A fitted model's guesses for possibly hypothetical materials

ML-r²SCAN predicts that La2PtPd3P4 in P-4m2 has a bulk elastic modulus of 135 GPa.

ML-r²SCAN gives HfGa<sub>3</sub>/Ga<sub>2</sub>AsP(001) a γ<sub>int</sub> of 0.87 J/m2.